Calculated results with some random noise added

wurtzite GaN, substitutional manganese impurity at the gallium site adjacent to a substitutional zinc impurity at the gallium site / approximate HSE06 / pairing energy (energy cost of separating the pair) for neutral defects: 1.76 eV